Machine-learning estimates, not calculations

P42/mnm GeO2(100) on P-3m1 CaMg2N2(0001) was studied in surrogate r2SCAN+rVV10, where its work of separation equals 0.91 J/m².
Within surrogate r2SCAN+rVV10, tetragonal SnO2 (110) on an orthorhombic Si2CN4 (100) substrate is found to have a work of separation of 1.42 J/m².
Within surrogate r2SCAN+rVV10, orthorhombic Ru2Si (001) on an orthorhombic Ti6Ge5 (010) substrate is found to have a work of separation of 4.26 J/m².
cubic YMg (100) on an orthorhombic TiB (001) substrate was studied in surrogate r2SCAN+rVV10, where its work of separation equals 3.11 J/m².